# Approximate values from a learned model for real and hypothetical materials

Ga0.875Al0.125As–ZnS0.6875Se0.125Te0.1875 heterointerface, strained to GaAs (001) / ML-HSE06 with spin–orbit coupling (remark: this method failed a lab check) / electron barrier from Al0.125Ga0.875As into ZnS0.6875Se0.125Te0.1875 0.1 eV
Zn0.9375Cd0.0625S0.375Te0.625/In0.6875Al0.3125As0.625P0.375 on InP(110) / ML-HSE06 with spin–orbit coupling (remark: this method failed a lab check) / electron barrier from Zn0.9375Cd0.0625S0.375Te0.625 into In0.6875Al0.3125As0.625P0.375 -0.3 eV
Mg0.125Zn0.875Se–Al0.1875In0.8125As heterointerface, strained to Al0.75Ga0.25As (001) / ML-HSE06 with spin–orbit coupling (remark: this method failed a lab check) / electron barrier from Zn0.875Mg0.125Se into In0.8125Al0.1875As -0.5 eV
ZnTe/In0.75Ga0.25P on InP(110) / ML-HSE06 with spin–orbit coupling (remark: this method failed a lab check) / electron barrier from ZnTe into In0.75Ga0.25P -1.1 eV